Approximate values from a learned model for possibly hypothetical materials (not calculations).

SrxPb1−xZrO3 (x = 0.5)/BiAlO3 interface on LaScO3(001); an ML model of a dielectric-dependent hybrid + spin-orbit coupling (remark: this method failed a lab check); valence-band edge of the first layer above that of the second layer: 0.34 eV
hexagonal Ca3FeBa4 [P-6]; ML-r²SCAN; shear elastic modulus: 6.6 GPa